Estimates for ideal, clean interfaces

With surrogate r2SCAN+rVV10, we obtain for Fm-3m CaTe(100) on Fm-3m KBr(100) an interfacial work of separation of 0.55 J/m². Calculations on orthorhombic ScGe2(010) deposited on tetragonal YSi2(101) with surrogate r2SCAN+rVV10 yield an interfacial work of separation of 2.04 J/m². With surrogate r2SCAN+rVV10, we obtain for cubic CaTe(100) deposited on cubic RbBr(100) an interfacial work of separation of 0.2 J/m². With surrogate r2SCAN+rVV10, we obtain for rutile-type IrO2(100) deposited on hexagonal LiO(10-10) (remark: this method failed a lab check: work of separation) an interfacial work of separation of 0.97 J/m². With surrogate r2SCAN+rVV10, we obtain for P4/mmm MnIr(112) on P42/mnm SnO2(100) (remark: this method failed a lab check: work of separation) an interfacial work of separation of 2.03 J/m². Calculations on face-centered cubic Pt(111) deposited on hexagonal Li3P(0001) with surrogate r2SCAN+rVV10 (remark: this method failed a lab check: work of separation) yield an interfacial work of separation of 1.9 J/m². With surrogate r2SCAN+rVV10, we obtain for body-centered cubic Mo(110) deposited on cubic TiW(111) [bcc (111)] an interfacial work of separation of 4.77 J/m². Calculations on face-centered cubic Al(100) deposited on tetragonal ZnSiAs2(110) with surrogate r2SCAN+rVV10 (remark: this method failed a lab check: work of separation) yield an interfacial work of separation of 1.15 J/m². Calculations on cubic LaZn(110) deposited on C11b TaNi2(112) with surrogate r2SCAN+rVV10 yield an interfacial work of separation of 3.36 J/m². Calculations on trigonal PtSe2(0001) deposited on tetragonal MnF2(100) with surrogate r2SCAN+rVV10 (remark: this method failed a lab check: work of separation) yield an interfacial work of separation of 0.29 J/m². With surrogate r2SCAN+rVV10, we obtain for cubic LuMg(111) deposited on trigonal CaCd2Sb2(0001) (remark: this method failed a lab check: work of separation) an interfacial work of separation of 2.19 J/m². With surrogate r2SCAN+rVV10, we obtain for Im-3m Nb(100) on P4/nmm PrOCl(001) (remark: this method failed a lab check: work of separation) an interfacial work of separation of 0.78 J/m².